ML-estimated fusion temperature of Ni$_2$SiHg is 1627 K at RT.